{"compound": "monoclinic aluminum niobium oxide AlNbO4", "space_group": "C2/m", "method": "ML-DFT-r2SCAN", "vibrational free energy (298 K) [meV/atom]": 63}
{"compound": "monoclinic Ac2 Ge1 O5", "space_group": "C2/c", "method": "ML-DFT-r2SCAN", "vibrational free energy (298 K) [meV/atom]": 17}
{"compound": "cubic scandium nickel antimonide ScNiSb", "space_group": "F-43m", "method": "ML-DFT-r2SCAN", "vibrational free energy (298 K) [meV/atom]": -11}
{"compound": "triclinic C4H14N3O12S2Tb", "space_group": "P-1", "method": "ML-r2SCAN+rVV10", "vibrational free energy (298 K) [meV/atom]": 172}
{"compound": "monoclinic CH4LiN3", "space_group": "P2_1/c", "method": "ML-r2SCAN+rVV10", "vibrational free energy (298 K) [meV/atom]": 191}
{"compound": "Ca2SnSe4", "space_group": "Ama2", "method": "ML-r2SCAN+rVV10", "vibrational free energy (298 K) [meV/atom]": -39}
{"compound": "monoclinic Cr1 F5 La1", "space_group": "C2/c", "method": "ML-r2SCAN+U", "vibrational free energy (298 K) [meV/atom]": -2}
{"compound": "orthorhombic barium phosphide Ba3P4", "space_group": "Fdd2", "method": "ML-DFT-r2SCAN", "vibrational free energy (298 K) [meV/atom]": -31}
{"compound": "cubic manganese silicide MnSi", "space_group": "P2_13", "method": "ML-DFT-r2SCAN", "vibrational free energy (298 K) [meV/atom]": 23}
{"compound": "monoclinic O2 S1 W1", "space_group": "P2_1/c", "method": "ML-r2SCAN+rVV10", "vibrational free energy (298 K) [meV/atom]": 35}
{"compound": "orthorhombic sodium fluoride NaF", "space_group": "Pnma", "method": "ML-r2SCAN+rVV10", "vibrational free energy (298 K) [meV/atom]": 7}
{"compound": "rhombohedral Ba1 C1 O3", "space_group": "R-3c", "method": "ML-DFT-r2SCAN", "vibrational free energy (298 K) [meV/atom]": 56}